Predictions of a model fitted to DFT for materials that may not exist (not calculations)

| compound | symmetry | system | theory | remark | result |
|---|---|---|---|---|---|
| AuSiS | P2₁/c, #14 | - | ML-HSE06 | - | ε_∞ 8.8 |
| (0 0 1) Mn₃Tl₂Te₆ surface | C2/m, #12 | - | ML-r²SCAN | - | work function Φ 3.67 eV |
| GeP₄Se₇ | P3̄m1, #164 | - | ML-HSE06+D3 | - | predicted energy gap 0.55 eV |
| AlAgZr₄ | I422, #97 | - | ML-r²SCAN | - | ħω_p 2.79 eV |
| Pm-3m LaPd3(110) on I-4 Cu2ZnSnS4(001) | - | - | ML-r²SCAN+rVV10 | this method failed a lab check | ideal work of separation 2.30 J/m² |
| amorphous Zn0.9Ga0.1O1.05 on 4H-SiC | - | - | ML-r²SCAN with hybrid band edges | a learned potential made the glass; this method failed a lab check | conduction-band edge of the insulator above that of the semiconductor -1.78 eV |
| P42/mnm MgF2(110) on P63/mmc WSe2(0001) | - | - | ML-r²SCAN+rVV10 | this method failed a lab check | ideal work of separation 0.23 J/m² |
| (3 2 1) Pd₂BaP₄ surface | I4/mmm, #139 | - | ML-r²SCAN | - | work function Φ 3.79 eV |
| ZnO | P63mc | (11-20) surface | ML-r²SCAN | - | surface energy σ 1.17 J/m² |
| ordered Ge₀.₅Sn₀.₅As | R3m, #160 | - | ML-r²SCAN+rVV10 | - | formation energy from the elements 0.00 eV per atom |
| NbTiLaKO₆ | F4̄3m, #216 | - | ML-r²SCAN | - | predicted energy gap 0.00 eV |
| VLuO₄ | I4₁/a, #88 | As-for-O substitution | ML-HSE06 | further charges may be stable | charge-state transition level (0/-) referenced to the VBM 3.12 eV |